A fitted model's guesses (not calculations):

ML-r2SCAN gives K2ZnSb(SH)S3 in P-1 a stiffness coefficient c13 of 11 GPa.
ML-r2SCAN predicts that Y3RuAu2 in P4/mmm has a stiffness coefficient c13 of 76 GPa.
ML-r2SCAN gives Ti4TaN4 in I4/m a stiffness coefficient c13 of 149 GPa.
ML-r2SCAN predicts that Cs7Zr2Sc3GaAg4 in C2 has a stiffness coefficient c13 of 7 GPa.
ML-r2SCAN predicts that Pd4Sn3Mg in R3 has a stiffness coefficient c13 of 90 GPa.
ML-r2SCAN gives Ba2CuN2 in I4/mmm a stiffness coefficient c13 of 38 GPa.
ML-r2SCAN gives Mg2Ir4InSn in P3 a stiffness coefficient c13 of 120 GPa.
ML-r²SCAN+rVV10 gives SrPa2Se5 in I4/mcm a stiffness coefficient c13 of 42 GPa.
ML-r2SCAN gives CuAu2 in I4/mmm a stiffness coefficient c13 of 149 GPa.
ML-r2SCAN predicts that La2GdAl3Co in P-3m1 has a stiffness coefficient c13 of 36 GPa.
ML-r²SCAN+rVV10 predicts that C13H17ClN2O in P-1 has a stiffness coefficient c13 of 10 GPa.
ML-r²SCAN+U predicts that SrCaBi4O8 in Cmc21 has a stiffness coefficient c13 of 36 GPa.
ML-r²SCAN+rVV10 predicts that CoSb2Se6 in C2/m has a stiffness coefficient c13 of 19 GPa.
ML-r²SCAN+rVV10 predicts that PtAu2In2La2 in C2/m has a stiffness coefficient c13 of 61 GPa.
ML-r2SCAN gives LaAl9Zn11Pd2 in P2 a stiffness coefficient c13 of 63 GPa.
ML-r2SCAN gives HfTaRh6 in P-6m2 a stiffness coefficient c13 of 166 GPa.
ML-r2SCAN predicts that Pt5AlP in P4/mmm has a stiffness coefficient c13 of 172 GPa.
ML-r2SCAN predicts that La9ThAg3C4 in C2/m has a stiffness coefficient c13 of 30 GPa.
ML-r2SCAN predicts that La5CoSn11Ge12Ir9 in P4/mmm has a stiffness coefficient c13 of 81 GPa.
ML-r2SCAN gives NaLaZrO4 in P4/nmm a stiffness coefficient c13 of 77 GPa.
ML-r²SCAN+rVV10 gives CdAl2TeSe3 in P1 a stiffness coefficient c13 of 29 GPa.
ML-r2SCAN predicts that CrOsSi2 in Pbam has a stiffness coefficient c13 of 133 GPa.
ML-r²SCAN+rVV10 predicts that C8H10LaYO10 in P-1 has a stiffness coefficient c13 of 28 GPa.
ML-r2SCAN predicts that CsGdSe2S2 in R-3 has a stiffness coefficient c13 of 15 GPa.